Surrogate-model predictions

{"compound": "Ama2 Sr2GeSe4(100) on I-42d CuGaS2(110)", "method": "ML-estimated r²SCAN+rVV10", "work of interfacial separation [J/m²]": 0.7}
{"compound": "P63/mmc Pm(0001) on Fm-3m ThGe(100)", "method": "ML-estimated r²SCAN+rVV10", "work of interfacial separation [J/m²]": 2.3}
{"compound": "LaMg3 (110) with a Pt2B (0001) overlayer", "method": "ML-estimated r²SCAN+rVV10", "work of interfacial separation [J/m²]": 3.8}
{"compound": "Rb2PbCl6 (110) with a V (110) overlayer", "method": "ML-estimated r²SCAN+rVV10", "remark": "this method failed a lab check: work of separation", "work of interfacial separation [J/m²]": 2.7}